ML-r²SCAN predicts that the (011) surface of Pb2VO2F5 in P-1 has an energy of occupied surface states above the valence band maximum of 0.187 eV. ML-r²SCAN gives the (100) surface of ErVO4 in I41/amd an energy of occupied surface states above the valence band maximum of 0.402 eV. ML-r²SCAN predicts that the (01-14) surface of CaMnBeP2 in P-3m1 has an energy of occupied surface states above the valence band maximum of 0.173 eV. ML-r2SCAN+rVV10 gives the (001) surface of BaYAgSe2O in Cmcm, no. 63 an energy of occupied surface states above the valence band maximum of 0.182 eV. ML-r²SCAN gives the (001) surface of BaCdSbF in P4/nmm an energy of occupied surface states above the valence band maximum of 0.202 eV. ML-r²SCAN gives the (001) surface of Ba3HfSe5 in C2/m, no. 12 an energy of occupied surface states above the valence band maximum of 0.264 eV. ML-r²SCAN predicts that the (110) surface of LaSc2CeO8 in Cmmm, no. 65 has an energy of occupied surface states above the valence band maximum of 0.190 eV. ML-r²SCAN predicts that the (112) surface of Rb2NaYF6 in I4/m, no. 87 has an energy of occupied surface states above the valence band maximum of 0.62 eV. ML-r2SCAN+rVV10 predicts that the (110) surface of Mg4GeTe5 in I4 has an energy of occupied surface states above the valence band maximum of 0.127 eV. ML-r²SCAN predicts that the (100) surface of LiZn(SeO4)F in Pnma, no. 62 has an energy of occupied surface states above the valence band maximum of 0.268 eV. ML-r2SCAN+U predicts that the (110) surface of V(BF4)F in C2/c, no. 15 has an energy of occupied surface states above the valence band maximum of 0.328 eV. ML-r²SCAN gives the (001) surface of Cs3SbO4 in Pnma, no. 62 an energy of occupied surface states above the valence band maximum of 0.261 eV.